46.5TiO2–16.3Al2O3–26.7ZrO2–10.5SiO2 glass (mol%) by ML-r2SCAN+rVV10 (remark: a learned potential made the glass) => density 3.99 g/cm3
amorphous W52S26Ge22 oxide by ML-r2SCAN+rVV10 (remark: a learned potential made the glass) => density 4.52 g/cm3
amorphous Hf67Ti28B5 oxide by ML-r2SCAN+rVV10 (remark: a learned potential made the glass) => density 7.77 g/cm3
48.4GeO2–44.1SiO2–7.5Na2O glass (mol%) by ML-r2SCAN+rVV10 (remark: a learned potential made the glass) => density 3.09 g/cm3